Estimates for ideal, clean interfaces

Task: estimate the ML-r²SCAN+rVV10 result for CoAl(110) deposited on MoSi2(001) (remark: this method has passed no lab check, and failed one on pairs that react).
Answer: work of separation 3.83 J/m²

Q: What does ML-r²SCAN+rVV10 give for cubic PtAl(110) grown on monoclinic NbAs2(20-1)?
A: The work of separation is 2.39 J/m².

Q: What does ML-r²SCAN+rVV10 give for tetragonal ZrSiS(001) grown on monoclinic NbAs2(20-1)?
A: The work of separation is 0.7 J/m².

Task: estimate the ML-r²SCAN+rVV10 result for cubic Mo(110) grown on cubic ZnS(100) (remark: this method failed a lab check: work of separation).
Answer: work of separation 2.54 J/m²

Task: estimate the ML-r²SCAN+rVV10 result for cubic Al(110) grown on tetragonal Cu2S(101) (remark: this method failed a lab check: work of separation).
Answer: work of separation 1.43 J/m²

Q: What does ML-r²SCAN+rVV10 give for cubic SrN2O6(110) grown on orthorhombic LaCrO3(100)?
A: The work of separation is 0.89 J/m².

Task: estimate the ML-r²SCAN+rVV10 result for orthorhombic NiGe(101) grown on rhombohedral CsICl2(01-12) (remark: this method failed a lab check: work of separation).
Answer: work of separation 0.89 J/m²

Q: What does ML-r²SCAN+rVV10 give for orthorhombic NiGe(101) grown on rhombohedral RbLaS2(10-14) (remark: this method failed a lab check: work of separation)?
A: The work of separation is 0.93 J/m².

Q: What does ML-r²SCAN+rVV10 give for cubic NbFeSb(110) grown on rhombohedral ZnTiO3(10-14)?
A: The work of separation is 1.52 J/m².

Task: estimate the ML-r²SCAN+rVV10 result for tetragonal SrTiN2(001) grown on cubic SrTiO3(100).
Answer: work of separation 3.23 J/m²

Task: estimate the ML-r²SCAN+rVV10 result for monoclinic Nb6C5(11-1) grown on orthorhombic Ta5B6(010).
Answer: work of separation 4.04 J/m²

Q: What does ML-r²SCAN+rVV10 give for cubic SrTl(110) grown on tetragonal IrO2(100)?
A: The work of separation is 2.83 J/m².

Task: estimate the ML-r²SCAN+rVV10 result for cubic YN(100) grown on orthorhombic FeAs2(001).
Answer: work of separation 1.31 J/m²

Task: estimate the ML-r²SCAN+rVV10 result for cubic Nb(100) grown on cubic BN(110) (remark: this method failed a lab check: work of separation).
Answer: work of separation 2.44 J/m²

Q: What does ML-r²SCAN+rVV10 give for rhombohedral BaSnF6(10-10) grown on orthorhombic SrCO3(101)?
A: The work of separation is 0.39 J/m².

Q: What does ML-r²SCAN+rVV10 give for hexagonal Zr(10-10) grown on monoclinic BiO2(100) (remark: this method failed a lab check: work of separation)?
A: The work of separation is 7.33 J/m².

Task: estimate the ML-r²SCAN+rVV10 result for cubic NiAl(110) grown on cubic Fe(110).
Answer: work of separation 4.39 J/m²

Task: estimate the ML-r²SCAN+rVV10 result for Pna21 CdP2(110) on I-42d MgSiAs2(100).
Answer: work of separation 1.3 J/m²

Task: estimate the ML-r²SCAN+rVV10 result for hexagonal Pd2Ge(10-10) grown on hexagonal CdSe(10-10) (remark: this method failed a lab check: work of separation).
Answer: work of separation 1.21 J/m²

Q: What does ML-r²SCAN+rVV10 give for cubic NbN(100) grown on hexagonal SrCuAs(10-10) (remark: this method failed a lab check: work of separation)?
A: The work of separation is 1.22 J/m².

Task: estimate the ML-r²SCAN+rVV10 result for cubic Nb(110) grown on monoclinic TaSb2(20-1).
Answer: work of separation 2.86 J/m²

Q: What does ML-r²SCAN+rVV10 give for cubic CdSe(110) grown on tetragonal CdSiAs2(101)?
A: The work of separation is 0.57 J/m².

Task: estimate the ML-r²SCAN+rVV10 result for cubic ThN(100) grown on cubic K2Se(110) (remark: this method failed a lab check: work of separation).
Answer: work of separation 0.68 J/m²

Q: What does ML-r²SCAN+rVV10 give for Cmc21 Si2N2O(010) on P-3m1 CaCd2Sb2(10-11)?
A: The work of separation is 1.5 J/m².